Please note that all values here are machine-learned estimates of the indicated method's results, not actual calculations or measurements. Some random noise has been added.

With exchange and correlation described by surrogate r2SCAN, the interface segregation energy for one vanadium atom in an interstitial position at the junction of VNi2 (relaxed from COD 1523674) and Ge(001) (remark: an idealized interface) is -2.9 eV.
In surrogate r2SCAN, the segregation energy (best interface site versus semiconductor bulk, negative values favour pile-up) associated with the NbB2/Si(110) interface with the Ga_Si substitutional defect (remark: an idealized interface) is about -0.89 eV.
The minimum segregation energy (interface minus semiconductor interior, at the most favourable site) obtained with surrogate r2SCAN for an extra Zn atom between lattice sites at the interface between BaSi6 and Si(001) (remark: an idealized interface) is -1.47 eV.
Here the segregation energy (best interface site versus semiconductor bulk, negative values favour pile-up) for an interstitial Li atom at an interface site in the RhGa/Si(111) stack (remark: an idealized interface) is given by surrogate r2SCAN as about -1.3 eV.
Density functional theory with surrogate r2SCAN puts the dopant segregation energy (best interface site relative to the semiconductor interior, negative if the interface is preferred) for the Te-on-Si substitution at the interface that Si(001) forms with YGe (CrB type) (remark: an idealized interface) at -3.2 eV.
In the surrogate r2SCAN description of P occupying one Si site at the ScSi (CrB type)/Si(111) interface (remark: an idealized interface), the bulk-to-interface transfer energy (dopant energy at the best interface site minus that in the semiconductor) is -0.99 eV.
The predicted segregation energy (dopant energy at the best interface site minus that inside the semiconductor) for substitutional Sn on the Si site at the junction of La and Si(110) (remark: an idealized interface), using surrogate r2SCAN, is -0.7 eV.
For the interfacial dopant segregation energy of In at a site normally held by Ge at the plane of contact between TiSi and Ge(111) (remark: an idealized interface), surrogate r2SCAN yields -0.8 eV.
We consider an interstitial C atom placed at the YSi (CrB type)-on-SiGe(110) interface (remark: an idealized interface), for which the surrogate r2SCAN segregation energy (energy change on moving the dopant from inside the semiconductor to its most stable interface site) is about -2.0 eV.
Question: For the EuSi2/Ge(110) interface with the Si_Ge substitutional defect (remark: an idealized interface), what is the dopant segregation energy (positive if the dopant prefers the semiconductor interior to every interface site) in surrogate r2SCAN? Answer: 0.07 eV.
In the surrogate r2SCAN description of an extra vanadium atom between lattice sites at the junction of HfB2 and Si(001) (remark: an idealized interface), the segregation energy per dopant atom is about -1.5 eV.
The surrogate r2SCAN prediction for the segregation energy per atom (most stable interface position minus a position inside the semiconductor) of one C atom in an interstitial position at the plane of contact between Er5Si3 (Mn5Si3 type) and Si(001) (remark: an idealized interface) is -2.9 eV.
[surrogate r2SCAN] The best-site segregation energy for Rh2Sb on Si(110) with Mn at an interstitial site at the interface (remark: an idealized interface) is -2.3 eV.
Using surrogate r2SCAN, we find that the interface segregation energy (lowest-energy interface site minus semiconductor bulk site) for an interstitial Ni atom at an interface site in the Pt/Ge(111) stack (remark: an idealized interface) is about -1.3 eV.
Property: energy of segregation (dopant at the optimal interface site minus dopant in the semiconductor); system: an interstitial Pd atom located at the Ge(111)/MoSi2 boundary (remark: an idealized interface); surrogate r2SCAN value: -1.94 eV.
System: an extra Hf atom between lattice sites at the boundary between SiGe(110) and a film of HfSi (remark: an idealized interface); functional: surrogate r2SCAN; segregation energy per atom (most stable interface position minus a position inside the semiconductor): -2.82 eV.
